{"compound": "CaAg on Si(110), with segregated P", "method": "ML-DFT (r2SCAN)", "interfacial energy [J/m²]": -0.13}
{"compound": "film of Cu₂Sb on diamond (111)", "method": "ML-DFT (r2SCAN)", "interfacial energy [J/m²]": 3.59}
{"compound": "film of Al on Ga₂AsSb (001)", "method": "ML-DFT (r2SCAN)", "interfacial energy [J/m²]": 0.71}
{"compound": "film of ZrOs on Si (110)", "method": "ML-DFT (r2SCAN)", "interfacial energy [J/m²]": 0.65}